ML-DFT (r2SCAN) gives the oxygen–hydrogen anti-site defect pair in K2NHS2O6 (space group C2/c) (charge: 0) a formation energy of a close antisite pair of 2.09 eV.